Formula & Theory & Remark & Static dielectric constant \\
\hline
amorphous La$_{0.37}$Si$_{0.33}$B$_{0.3}$O$_{0.666}$N$_{0.666}$ & ML-DFT (r2SCAN) & a learned potential made the glass & 15 \\
amorphous Sc43Al32Ag25 oxide & ML-DFT (r2SCAN) & a learned potential made the glass & 15 \\
amorphous Si$_{0.8}$B$_{0.2}$O$_{0.316}$N$_{1.056}$ & ML-DFT (r2SCAN) & a learned potential made the glass & 7.1 \\
amorphous Ge$_{22}$As$_{36}$Te$_8$Se$_{34}$ & ML-DFT (r2SCAN) & a learned potential made the glass & 13 \\
amorphous Al$_{0.81}$Si$_{0.1}$B$_{0.09}$O$_{0.62}$N$_{0.62}$ & ML-DFT (r2SCAN) & a learned potential made the glass & 9 \\
amorphous (Ga$_2$O$_3$)$_{0.299}$(SnO$_2$)$_{0.403}$(WO$_3$)$_{0.299}$ & ML-DFT (r2SCAN) & a learned potential made the glass & 12 \\
amorphous Ge$_4$Sb$_{38}$Se$_{58}$ & ML-DFT (r2SCAN) & a learned potential made the glass & 26 \\
amorphous Ta51Mo49 oxynitride with 18% N & ML-DFT (r2SCAN) & a learned potential made the glass & 20 \\
amorphous (ZrO$_2$)$_{0.889}$(Y$_2$O$_3$)$_{0.111}$ & ML-DFT (r2SCAN) & a learned potential made the glass & 23 \\
amorphous Zr$_{0.59}$Si$_{0.41}$O$_{1.714}$N$_{0.19}$ & ML-DFT (r2SCAN) & a learned potential made the glass & 14 \\
amorphous (B$_2$O$_3$)$_{0.92}$(Al$_2$O$_3$)$_{0.08}$ & ML-DFT (r2SCAN) & a learned potential made the glass & 3.7 \\
a-Si0.81Ti0.1B0.09O1.96 & ML-DFT (r2SCAN) & a learned potential made the glass & 4.2 \\